Machine-learning estimates, not calculations

ML-estimated HSE06 hybrid DFT run on 4H-SiC [P63mc], Pd_Si–Ni_i finished: pairing energy for Pd_Si′ + Ni_i^{×} → (Pd_Si–Ni_i)′ (energy released on pairing) = 0.92 eV
ML-estimated HSE06 hybrid DFT run on monoclinic HfO2, In_Hf–Ni_i finished: pairing energy for In_Hf′ + Ni_i^{••} → (In_Hf–Ni_i)^{•} (energy released on pairing) = 0.82 eV
ML-estimated HSE06 hybrid DFT run on β-Ga2O3 [C2/m], Mg_Ga–Sr_Ga finished: pairing energy for Mg_Ga^{×} + Sr_Ga^{•} → (Mg_Ga–Sr_Ga)^{•} (energy released on pairing) = 0.76 eV